amorphous Ge44As24Sn32 | ML-r2SCAN+rVV10 (remark: a learned potential made the glass) | modulus of elasticity in tension: 55 GPa
orthorhombic ZrW3 (Immm) | ML-DFT (r2SCAN) | modulus of rigidity (G): 92 GPa
monoclinic SnP2O6 (Cc) | ML-r2SCAN+U | predicted bandgap energy: 4.5 eV
cubic ZnO (Fm-3m), neutral Zn-site vacancy (VZn), Zn-rich growth conditions | ML-DFT (r2SCAN) | formation energy: 4.6 eV
CsRbAgTaS4 (C2/c) | ML-r2SCAN+rVV10 | predicted bandgap energy: 2.8 eV
monoclinic Be2PN3 (Cc), neutral Be-site vacancy (VBe), Be-rich growth conditions | ML-DFT (r2SCAN) | formation energy: 6.9 eV
P63/mmc Mg(10-11) on Cmce BaSiN2(010) | ML-r2SCAN+rVV10 with HSE06 band edges (remark: this method failed a lab check) | n-SBH: 3.3 eV
NaCl-type ThGe(100) with an orthorhombic Ag3Sn(001) overlayer | ML-r2SCAN+rVV10 (remark: this method failed a lab check) | work of separation: 1.6 J/m^2